SnP2 (tin phosphide) in Pa-3 by ML-r2SCAN+rVV10, quasi-harmonic to first order -> direction-averaged linear expansion coefficient αL(300 K) computed with the r2SCAN functional 9.7 ppm/K
Mg0.6875Hg0.3125Se/In0.875Al0.125As0.5P0.5 on a (110) InAs substrate by ML-HSE06 + spin-orbit coupling (remark: this method failed a lab check) -> ΔEc (second layer relative to the first layer) -0.23 eV
Tl2Nb4O11 (thallium niobium oxide) in C2, N substituting for O (N_O) by ML-HSE06 (remark: further charges may be stable) -> acceptor level (0/1-) above Ev 0.79 eV
Lu2Zr3 in P21/m, (10-1) surface by ML-r2SCAN -> work function Φ 3.22 eV
Sr3Co4Si4 (strontium cobalt silicide) in I-43m, (100) surface plane by ML-r2SCAN -> work function Φ 3.05 eV
tetragonal PrSF(001)/hexagonal GaN(10-10) interface by ML-r2SCAN+rVV10 with HSE06 band edges (remark: 4f levels left out) -> ΔEv (film relative to the substrate) -0.16 eV
Hf0.59Al0.31Sc0.1O1.795 glass by ML-r2SCAN (remark: a learned potential made the glass) -> static dielectric constant 16.2
Cu2HgSiSe3S in Cm, N on S's site by ML-r2SCAN with HSE06 band edges (remark: further charges may be stable) -> acceptor level (0/1-) above Ev 0.10 eV
hexagonal MoS2(0001)/tetragonal CuBSe2(101) interface by ML-r2SCAN+rVV10 with HSE06 band edges -> ΔEv (film relative to the substrate) -0.54 eV
KCa2AgS4O16 in P-1 by ML-r2SCAN -> me* 14.6 m_e
SiAlOxNy glass (Si:Al = 52:48, O:N = 58:42) by ML-r2SCAN (remark: a learned potential made the glass) -> static dielectric constant 7.9
SrHf2O5 (strontium hafnium oxide) in Pbam by ML-DD-RSH-CAM with spin-orbit coupling -> predicted band gap 7.02 eV
Nd2HfTiSbP in P4/nmm by ML-PBEsol -> ΔEf -0.97 eV per atom
ordered In0.875Al0.125P in F-43m, In interstitial (In_i) by ML-r2SCAN with HSE06 band edges (remark: further charges may be stable) -> donor level (1+/0) above Ev 1.68 eV
Hf0.5Al0.34Si0.16O1.83 glass by ML-r2SCAN+rVV10 (remark: a learned potential made the glass) -> Young's modulus 136 GPa
B2 Be8 Cl5 F17 in Pmm2 by ML-r2SCAN (remark: without LO-TO splitting) -> highest phonon wavenumber at q = 0 (without LO–TO splitting) 1368 cm-1